Neural-network predictions for materials that may not exist (not calculations):

Si (100) with a Ga₂Se₃ (010) overlayer, coincidence cell 4 / ML-r2SCAN+rVV10 with HSE06 band edges / VBO (Ga₂Se₃ − Si): -0.70 eV
MgTi₂O₅ (001) with a KAuO₂ (011) overlayer / ML-r2SCAN+rVV10 with HSE06 band edges / VBO (KAuO₂ − MgTi₂O₅): 0.38 eV
CuGaS₂ (110) with an AgAlTe₂ (110) overlayer / ML-r2SCAN+rVV10 with HSE06 band edges / VBO (AgAlTe₂ − CuGaS₂): 0.27 eV
AlAs (110) with a Ba₂ZnN₂ (001) overlayer / ML-r2SCAN+rVV10 with HSE06 band edges / VBO (Ba₂ZnN₂ − AlAs): 1.29 eV
Pr₂O₂S (011̄1) with a trigonal GeO₂ (101̄0) overlayer / ML-r2SCAN+rVV10 with HSE06 band edges (remark: 4f levels left out) / VBO (GeO₂ − Pr₂O₂S): -2.18 eV
CuGaSe₂ (101) with a ZnAl₂O₄ (100) overlayer / ML-r2SCAN+rVV10 with HSE06 band edges / VBO (ZnAl₂O₄ − CuGaSe₂): -3.28 eV
BeS (110) with a Cu₂CdSiSe₄ (010) overlayer / ML-r2SCAN+rVV10 with HSE06 band edges / VBO (Cu₂CdSiSe₄ − BeS): 1.48 eV
Lu₂O₃ (100) with a cubic GeTe (110) overlayer / ML-r2SCAN+rVV10 with HSE06 band edges / VBO (GeTe − Lu₂O₃): 3.67 eV
F-43m CdTe(110) on P63/mmc InGaO3(11-20) / ML-r2SCAN+rVV10 with HSE06 band edges / VBO (CdTe − InGaO₃): 2.26 eV
RbHoSe₂ (0001) with a monoclinic HfZrO₄ (001) [ferroelectric hafnia (100)] overlayer / ML-r2SCAN+rVV10 with HSE06 band edges (remark: 4f levels left out) / VBO (HfZrO₄ − RbHoSe₂): -5.09 eV
Fm-3m CdO(100) on F-43m GaAs(111)A, fit 2 / ML-r2SCAN+rVV10 with HSE06 band edges / VBO (CdO − GaAs): -1.73 eV
R-3m BaTiF6(11-20) on F-43m TiCoSb(110) / ML-r2SCAN+rVV10 with HSE06 band edges / VBO (BaTiF₆ − TiCoSb): -5.82 eV
Ca₂Ge (100) with a Cu₂HgGeS₄ (110) overlayer / ML-r2SCAN+rVV10 with HSE06 band edges / VBO (Cu₂HgGeS₄ − Ca₂Ge): -0.80 eV
BaSnO₃ (110) with a Bi₂Te₃ (0001) overlayer / ML-r2SCAN+rVV10 with HSE06 band edges / VBO (Bi₂Te₃ − BaSnO₃): 2.10 eV
BeS (111)B with a MgBr₂ (0001) overlayer, coincidence cell 2 / ML-r2SCAN+rVV10 with HSE06 band edges / VBO (MgBr₂ − BeS): -2.25 eV
Rb₂CaH₄ (001) with a MgO (100) overlayer / ML-r2SCAN+rVV10 with HSE06 band edges / VBO (MgO − Rb₂CaH₄): -0.31 eV
InSe (0001) (P6₃/mmc) with a ZnF₂ (100) overlayer / ML-r2SCAN+rVV10 with HSE06 band edges / VBO (ZnF₂ − InSe): -4.41 eV
MgTe (101̄0) with a Bi₂Te₂S (0001) overlayer / ML-r2SCAN+rVV10 with HSE06 band edges / VBO (Bi₂Te₂S − MgTe): 0.20 eV
LaNbO₄ (100) (P2₁/c) with a BaSe (100) overlayer / ML-r2SCAN+rVV10 with HSE06 band edges / VBO (BaSe − LaNbO₄): 2.38 eV
Fm-3m RbCl(110) on I4/mmm Ba2ZrS4(001) / ML-r2SCAN+rVV10 with HSE06 band edges / VBO (RbCl − Ba₂ZrS₄): -2.63 eV
CdP₂ (010) with a KF (100) overlayer / ML-r2SCAN+rVV10 with HSE06 band edges / VBO (KF − CdP₂): -4.57 eV
P2/c ZnWO4(110) on I-42d CuGaS2(110) / ML-r2SCAN+rVV10 with HSE06 band edges / VBO (ZnWO₄ − CuGaS₂): -2.82 eV
Sc₂O₂S (0001) with a Li₃TaO₄ (001) overlayer, coincidence cell 2 / ML-r2SCAN+rVV10 with HSE06 band edges / VBO (Li₃TaO₄ − Sc₂O₂S): -1.95 eV
P-3m1 Nd2O3(0001) on P3221 SiO2(10-10), fit 3 / ML-r2SCAN+rVV10 with HSE06 band edges (remark: 4f levels left out) / VBO (Nd₂O₃ − SiO₂): 1.60 eV
Ba₂ZrO₄ (001) with a Ca₂Al₂O₅ (010) overlayer / ML-r2SCAN+rVV10 with HSE06 band edges / VBO (Ca₂Al₂O₅ − Ba₂ZrO₄): -0.32 eV
P21/m HfS3(001) on Pnma Sr3GeO(100) / ML-r2SCAN+rVV10 with HSE06 band edges / VBO (HfS₃ − Sr₃GeO): -1.54 eV
P21/m Bi2In4S9(001) on P63/mmc MoSe2(0001) / ML-r2SCAN+rVV10 with HSE06 band edges / VBO (Bi₂In₄S₉ − MoSe₂): -0.67 eV
Mg₂NF (001) with a Mg₃NF₃ (100) overlayer / ML-r2SCAN+rVV10 with HSE06 band edges / VBO (Mg₃NF₃ − Mg₂NF): -0.84 eV
Bi₂Te₃ (0001) with a Ba₃As₂O₈ (0001) overlayer / ML-r2SCAN+rVV10 with HSE06 band edges / VBO (Ba₃As₂O₈ − Bi₂Te₃): -0.76 eV
Mg₄Nb₂O₉ (0001) with a SrMg₂Sb₂ (0001) overlayer / ML-r2SCAN+rVV10 with HSE06 band edges / VBO (SrMg₂Sb₂ − Mg₄Nb₂O₉): 4.39 eV
F-43m SiGe(110) on I4/mmm K2HgO2(001) / ML-r2SCAN+rVV10 with HSE06 band edges / VBO (SiGe − K₂HgO₂): 0.49 eV
cubic ZnS (110) with a hexagonal GaN (112̄0) overlayer / ML-r2SCAN+rVV10 with HSE06 band edges / VBO (GaN − ZnS): -0.27 eV